Rh6PdMnLa [Pmc21] by ML-r2SCAN+rVV10 => shear modulus 70 GPa
ZnCu2SiS4 [I-42m], (101)-oriented surface, from the bulk band edges by ML-r2SCAN => ionization potential 5.24 eV
SnBi2Te4 [C2/m], T = 300 K by ML-r2SCAN+rVV10 => isotopically pure lattice thermal conductivity 0.96 W/(m K)
TaO5P [P4/nmm] by ML-HSE06 (remark: without LO-TO splitting) => highest zone-center phonon frequency 1211 cm⁻¹
Nb3Ir/a-HfO2 interface, with 4.5 interfacial O atoms per nm² by ML-r2SCAN (remark: a learned potential made the glass) => unrelaxed work of separation 3.58 J/m²
LaNbCu2Ge4 [Imm2] by ML-r2SCAN => estimated band gap 0.00 eV
Ti2GeSi3 [Pmma] by ML-r2SCAN, quasi-harmonic to first order => mean linear thermal expansion at 300 K by r2SCAN 9.9 10⁻⁶/K
Th2SiN4 [P-3m1] by ML-HSE06 => estimated band gap 2.67 eV